Machine-learning estimates for real and hypothetical materials (not first-principles results)

We ran ML-r²SCAN+rVV10 with HSE06 band edges on Ir(001) on LaAlO3(10−10) (rhombohedral perovskite structure) and found that its Schottky barrier to the conduction band is 2.57 eV.
When the β-YF3-structured yttrium fluoride (010)–titanium nitride (001) interface is calculated with ML-r²SCAN+rVV10 with HSE06 band edges, the Schottky barrier to the conduction band is 2.26 eV.
We ran ML-r²SCAN+rVV10 with HSE06 band edges on TiN(001) on La2O3(0001) (A-type sesquioxide structure) and found that its Schottky barrier to the conduction band is 1.27 eV.
When the zirconia (001) (baddeleyite type)–potassium (110) interface is calculated with ML-r²SCAN+rVV10 with HSE06 band edges, the Schottky barrier to the conduction band is 0.45 eV.
When La(111) on LaOBr(001) (matlockite structure) is calculated with ML-r²SCAN+rVV10 with HSE06 band edges, the Schottky barrier to the conduction band is 0.67 eV.
We ran ML-r²SCAN+rVV10 with HSE06 band edges on the Ca-terminated orthorhombic perovskite-structured calcium titanate (010)–ruthenium aluminide (110) interface and found that its Schottky barrier to the conduction band is 0.80 eV.
We ran ML-r²SCAN+rVV10 with HSE06 band edges on the rutile-structured tin dioxide (101)–gold (111) interface and found that its Schottky barrier to the conduction band is 0.12 eV.
When Au(001) on KMgF3(110) (cubic perovskite structure) is calculated with ML-r²SCAN+rVV10 with HSE06 band edges, the Schottky barrier to the conduction band is 4.15 eV.
We ran ML-r²SCAN+rVV10 with HSE06 band edges on the scheelite-structured strontium molybdate (112)–thallium (0001) interface and found that its Schottky barrier to the conduction band is 0.81 eV.
We ran ML-r²SCAN+rVV10 with HSE06 band edges on the rutile-structured magnesium fluoride (100)–vanadium (110) interface and found that its Schottky barrier to the conduction band is 2.62 eV.
We ran ML-r²SCAN+rVV10 with HSE06 band edges on Pt3Sn(111) on La2SiO5(−101) (X1 oxyorthosilicate structure) and found that its Schottky barrier to the conduction band is 3.47 eV.
When the orthorhombic perovskite-structured sodium tantalate (001)–rhodium (001) interface is calculated with ML-r²SCAN+rVV10 with HSE06 band edges, the Schottky barrier to the conduction band is 0.75 eV.
When the orthorhombic perovskite-structured lanthanum gallate (010)–scandium trialuminide (111) interface is calculated with ML-r²SCAN+rVV10 with HSE06 band edges, the Schottky barrier to the conduction band is 1.99 eV.
When the orthorhombic perovskite-structured strontium stannate (001)–Cu$_{3}$Au (111) interface is calculated with ML-r²SCAN+rVV10 with HSE06 band edges, the Schottky barrier to the conduction band is 0.49 eV.
When the scheelite-structured lead tungstate (001)–tungsten (110) interface is calculated with ML-r²SCAN+rVV10 with HSE06 band edges, the Schottky barrier to the conduction band is 1.51 eV.
When the shcherbinaite-structured vanadium pentoxide (001)–copper (001) interface is calculated with ML-r²SCAN+rVV10 with HSE06 band edges, the Schottky barrier to the conduction band is 0.48 eV.
We ran ML-r²SCAN+rVV10 with HSE06 band edges on Ni(111) on Ga2O3(0001) (corundum structure) and found that its Schottky barrier to the conduction band is 1.94 eV.
When the orthorhombic perovskite-structured lanthanum scandate (100)–copper (001) interface is calculated with ML-r²SCAN+rVV10 with HSE06 band edges, the Schottky barrier to the conduction band is 2.28 eV.
We ran ML-r²SCAN+rVV10 with HSE06 band edges on the monazite-structured lanthanum phosphate (001)–vanadium (110) interface and found that its Schottky barrier to the conduction band is 2.57 eV.
When AgMg(110) on Sr-ended SrHfO3(101) (orthorhombic perovskite structure) is calculated with ML-r²SCAN+rVV10 with HSE06 band edges, the Schottky barrier to the conduction band is 2.22 eV.
We ran ML-r²SCAN+rVV10 with HSE06 band edges on the zirconia (210) (polar orthorhombic hafnia type)–iron (110) interface and found that its Schottky barrier to the conduction band is 1.75 eV.
When the La-terminated X1 oxyorthosilicate-structured lanthanum oxyorthosilicate (010)–platinum (001) interface is calculated with ML-r²SCAN+rVV10 with HSE06 band edges, the Schottky barrier to the conduction band is 3.33 eV.
When the olivine-structured beryllium aluminate (101)–palladium (111) interface is calculated with ML-r²SCAN+rVV10 with HSE06 band edges, the Schottky barrier to the conduction band is 5.28 eV.
When Ru(0001) on AlF3(10−10) (rhombohedral trifluoride structure) is calculated with ML-r²SCAN+rVV10 with HSE06 band edges, the Schottky barrier to the conduction band is 2.79 eV.